Task: estimate the ML-r2SCAN+rVV10 with HSE06 band edges result for the P4_32_12 SiO2(100)/Fm-3m CsF(100) interface.
Answer: ΔEv (SiO2 relative to CsF) -0.37 eV

Q: What does ML-r2SCAN+rVV10 with HSE06 band edges give for the Fm-3m SrS(100)/R-3m NaInSe2(01-12) interface?
A: The ΔEv (SrS relative to NaInSe2) is 0.92 eV.

Task: estimate the ML-r2SCAN+rVV10 with HSE06 band edges result for the P-3m1 MgBr2(0001)/C2/m Y2Si2O7(010) interface, fit 2.
Answer: ΔEv (MgBr2 relative to Y2Si2O7) -1.75 eV

Q: What does ML-r2SCAN+rVV10 with HSE06 band edges give for the Fm-3m KF(100)/Fm-3m Xe(100) interface?
A: The ΔEv (KF relative to Xe) is 0.33 eV.

Task: estimate the ML-r2SCAN+rVV10 with HSE06 band edges result for R-3c Al2O3(11-23) on I41/a BaMoO4(001).
Answer: ΔEv (Al2O3 relative to BaMoO4) 1.14 eV

Q: What does ML-r2SCAN+rVV10 with HSE06 band edges give for Fm-3m LiCl(100) on P-3m1 SrZn2As2(0001)?
A: The ΔEv (LiCl relative to SrZn2As2) is -3.82 eV.

Q: What does ML-r2SCAN+rVV10 with HSE06 band edges give for the Ia-3 Sc2O3(110)/I4_1/a CaWO4(001) interface?
A: The ΔEv (Sc2O3 relative to CaWO4) is 1.05 eV.

Task: estimate the ML-r2SCAN+rVV10 with HSE06 band edges result for Fm-3m K2O(110) on I4/mmm K2MgH4(001).
Answer: ΔEv (K2O relative to K2MgH4) 0.55 eV

Q: What does ML-r2SCAN+rVV10 with HSE06 band edges give for Fm-3m K2PdCl6(100) on Pnna GeAsSe(001)?
A: The ΔEv (K2PdCl6 relative to GeAsSe) is -0.88 eV.

Q: What does ML-r2SCAN+rVV10 with HSE06 band edges give for the F-43m TiCoSb(100)/Fm-3m AgCl(110) interface, fit 3?
A: The ΔEv (TiCoSb relative to AgCl) is 1.22 eV.

Q: What does ML-r2SCAN+rVV10 with HSE06 band edges give for the I-42d CdSiAs2(110)/I-42d MgGeAs2(100) interface?
A: The ΔEv (CdSiAs2 relative to MgGeAs2) is -0.02 eV.

Task: estimate the ML-r2SCAN+rVV10 with HSE06 band edges result for the P4_2/nmc ZrO2(101)/Fm-3m GeTe(111) interface.
Answer: ΔEv (ZrO2 relative to GeTe) -4.35 eV

Task: estimate the ML-r2SCAN+rVV10 with HSE06 band edges result for the I4/mmm Na2HgO2(001)/P6_3mc AlN(11-20) interface.
Answer: ΔEv (Na2HgO2 relative to AlN) -0.80 eV

Task: estimate the ML-r2SCAN+rVV10 with HSE06 band edges result for the I-42d CuInSe2(101)/Imma SiB3(100) interface, fit 2.
Answer: ΔEv (CuInSe2 relative to SiB3) 0.57 eV

Task: estimate the ML-r2SCAN+rVV10 with HSE06 band edges result for the Pm-3m RbTeBr3(100)/P4/nmm PrSF(001) interface (remark: 4f levels left out).
Answer: ΔEv (RbTeBr3 relative to PrSF) 0.71 eV

Q: What does ML-r2SCAN+rVV10 with HSE06 band edges give for the Fm-3m PbSe(100)/C2/m SrBi2O4(100) interface?
A: The ΔEv (PbSe relative to SrBi2O4) is 1.67 eV.